{"formula": "(110)-oriented Zr₂Mn₃Ni₇O₁₇ surface", "sg": "C2/c, monoclinic", "xc": "an ML model of the study of adsorption in HSE06+D4 (starting from r2SCAN's structures)", "H* adsorption energy ΔE_ads (hybrid DFT, HSE06+D4) [eV]": -1.80}
{"formula": "double-layer SnP₂S₆", "xc": "ML-r2SCAN+rVV10", "remark": "this method failed a lab check", "W_sep [J m-2]": 0.245}
{"formula": "La₂PdS₅", "sg": "P2₁, monoclinic", "xc": "ML-DD-r2SCANH with spin-orbit coupling", "estimated electronic band gap [eV]": 1.16}
{"formula": "Ra2CuScO4", "sg": "P4/mmm", "xc": "ML-r²SCAN", "formation energy from the elements [eV per atom]": -2.70}
{"formula": "Ba₂SrCoSe₄", "sg": "P2₁/m, monoclinic", "xc": "ML-r2SCAN+rVV10", "estimated electronic band gap [eV]": 1.11}
{"formula": "amorphous Ti0.7Ge0.3O2 on GaN", "xc": "ML-r2SCAN with hybrid band edges", "remark": "a learned potential made the glass; this method failed a lab check", "conduction-band offset (Ti₀.₇Ge₀.₃O₂ minus GaN) [eV]": 1.05}
{"formula": "Na(110) deposited on LaPO₄(001) (monazite type)", "xc": "ML-r2SCAN+rVV10 with HSE06 band edges", "electron barrier height [eV]": 1.73}
{"formula": "CrSnRuS₆", "sg": "P4₂nm, tetragonal", "xc": "ML-PBEsol+U", "static relative permittivity": 23.4}
{"formula": "(112̄0)-oriented ZnGa₄As₄S surface", "sg": "R3m, rhombohedral", "case": "from the bulk band edges", "xc": "ML-r²SCAN", "ionization potential (IP) [eV]": 5.08}
{"formula": "(210)-oriented Li₃Mg₃AlP₄ surface", "sg": "F4̄3m, cubic", "xc": "ML-r²SCAN", "surface energy σ [J m-2]": 0.84}
{"formula": "(111)-oriented Fr₂S surface", "sg": "Fm3̄m, cubic", "xc": "ML-r2SCAN+rVV10", "surface energy σ [J m-2]": 0.18}
{"formula": "Y₂MgIrO₆", "sg": "P2₁/c, monoclinic", "xc": "ML-r2SCAN+U", "effective mass of a hole (m*h) [m0]": 5.2}
{"formula": "KNa₂Ag₃P₂", "sg": "P1̄, triclinic", "xc": "ML-r2SCAN+rVV10", "remark": "without LO-TO splitting", "maximum zone-center phonon frequency (no LO-TO splitting) [1/cm]": 318}
{"formula": "CaZrO₃", "sg": "Pnma, orthorhombic", "case": "vacancy-mediated O self-diffusion, ion charge: -2, path: the easiest", "xc": "ML-r2SCAN on a learned potential's paths", "migration energy barrier [eV]": 0.63}
{"formula": "tetragonal CdSnP₂(101) with a hexagonal BaAl₂O₄(0001) overlayer", "xc": "ML-r2SCAN+rVV10", "remark": "this method failed a lab check", "ideal work of separation [J m-2]": 0.96}
{"formula": "CaPtGe₂", "sg": "Immm, orthorhombic", "xc": "ML-r²SCAN", "unscreened plasma frequency [eV]": 3.70}
{"formula": "amorphous Si₂₁As₂₈Se₅₁ (at.%)", "xc": "ML-HSE06", "remark": "a learned potential made the glass", "estimated electronic gap not counting tail states [eV]": 2.47}
{"formula": "ZnSc₂Ga₂O₇", "sg": "P6̄m2, hexagonal", "xc": "ML-r²SCAN", "static relative permittivity": 15.5}
{"formula": "crystalline V₃PtC₄ in contact with amorphous ZrO₂, interfacial oxygen 4.5 nm⁻²", "xc": "ML-r²SCAN", "remark": "a learned potential made the glass; this method failed a lab check", "Φm,eff [eV]": 4.12}
{"formula": "BeAl2GeN4", "sg": "Pc", "case": "(010) surface", "xc": "ML-r²SCAN", "surface energy σ [J m-2]": 2.17}
{"formula": "YLuO₃/SrSnO₃ heterojunction, strained to SrTiO₃ (001)", "xc": "an ML model of a dielectric-dependent hybrid + SOC", "remark": "this method failed a lab check", "valence-band offset (YLuO₃ minus SrSnO₃) [eV]": 1.33}
{"formula": "BN", "sg": "P6₃/mmc, hexagonal", "case": "substitutional Be on the B site (Be_B)", "xc": "ML-r²SCAN", "remark": "further charges may be stable", "(0/-1) charge transition level above the VBM [eV]": 0.94}
{"formula": "amorphous Ga₇Si₆As₄₄Te₄₃ (at.%)", "xc": "ML-r2SCAN+D3", "remark": "a learned potential made the glass", "estimated electronic gap not counting tail states [eV]": 1.12}
{"formula": "C₂₇H₂₈AsI₂PSc", "sg": "P1, triclinic", "xc": "ML-r2SCAN+rVV10", "electron effective mass m* [m0]": 8.8}